ML-r²SCAN gives monoclinic Na₂ZrTe₃ [C2/m] a bulk modulus of 29 GPa.

an ML model of a dielectric-dependent hybrid with spin–orbit coupling predicts that the NaSbO₃/LaₓBi₁₋ₓYO₃ (x = 0.5) heterojunction, pseudomorphic on Ba₀.₅Sr₀.₅Hf₀.₂₅Sn₀.₇₅O₃(001) (remark: this method failed a lab check) has a hole barrier from the first layer into the second of -1.4 eV.

ML-HSEsol predicts that triclinic KAgNb₄P₂S₂₀ [P1] has an electronic permittivity of 5.3.

ML-r²SCAN gives Pt8AlIr2 [Immm] a shear modulus of 85 GPa.

ML-HSE gives Ba(H2PO2)2 [Cm] an estimated band gap of 6.8 eV.

ML-r²SCAN on a learned potential's paths gives interstitial potassium diffusion in cubic IrSbK [P2₁3] (path: the easiest) a migration barrier of 0.3 eV.

ML-r²SCAN+rVV10 with HSE06 band edges predicts that R-3c RhF3(0001) on R-3m Sr3V2O8(0001) has a valence offset (film less substrate) of 0.4 eV.

ML-r²SCAN+rVV10 gives monoclinic potassium trithiostannate (K₂SnS₃) [C2/m] a shear modulus of 12 GPa.

ML-r²SCAN+rVV10 gives amorphous Ir97Al3 oxynitride with 24% N (remark: a learned potential made the glass) a density of 9.6 g/cm³.

ML-r²SCAN+rVV10 gives the (10-14) surface of Mg3Te [R-3m] a surface energy of 0.5 J/m².

ML-r²SCAN and HSE06 predicts that rhombohedral SrCa₂WO₆ [R3] has a static dielectric constant of 16.

ML-r²SCAN gives monoclinic Ca₃La₉Y₈Rh₈ [P2/m] a shear modulus of 16 GPa.

ML-RPBE gives the (100) surface of Ta3In [Pmma] an adsorption energy of O by RPBE of -2.3 eV.

ML-r²SCAN+rVV10 gives amorphous Ge12As8Se65S15 (remark: a learned potential made the glass) a Young's modulus of 12 GPa.

ML-r²SCAN predicts that Y3Zn3RhAl2 [P-62m] has a plasma frequency of 3.6 eV.

ML-r²SCAN+rVV10 predicts that a Mo (100)/InGaP₂ (112) [zincblende (110)] stack (remark: this method failed a lab check) has a work of separation of 3.3 J/m².